Surrogate-model predictions

ML-predicted r2SCAN+rVV10 run on orthorhombic LaAsTe (001) covered by trigonal Sc2C (0001) (remark: this method failed a lab check: work of separation) finished: ideal work of separation = 1.68 J m-2
ML-predicted r2SCAN+rVV10 run on P42/n Nb3Si(110) on P63/mcm Ti5Si3(10-10) finished: ideal work of separation = 4.7 J m-2
ML-predicted r2SCAN+rVV10 run on cubic SrO (100) covered by monoclinic InTaO4 (110) finished: ideal work of separation = 1.11 J m-2
ML-predicted r2SCAN+rVV10 run on cubic CsPbCl3 (100) covered by hexagonal WN (10-10) (remark: this method failed a lab check: work of separation) finished: ideal work of separation = 0.43 J m-2